Properties predicted by machine learning for possibly hypothetical materials (not first-principles results).

LaScO$_{3}$/NaNbO$_{3}$ interface on AgNbO$_{3}$(001) by an ML model of a dielectric-dependent hybrid + SOC (remark: this method failed a lab check) -> valence band offset (LaScO$_{3}$ relative to NaNbO$_{3}$) 0.08 eV
SrTi$_{0.75}$Sn$_{0.25}$O$_{3}$/Sr$_{0.5}$Ba$_{0.5}$TiO$_{3}$ interface on KNbO$_{3}$(001) by an ML model of a dielectric-dependent hybrid + SOC (remark: this method failed a lab check) -> valence band offset (SrSn$_{0.25}$Ti$_{0.75}$O$_{3}$ relative to Ba$_{0.5}$Sr$_{0.5}$TiO$_{3}$) -0.29 eV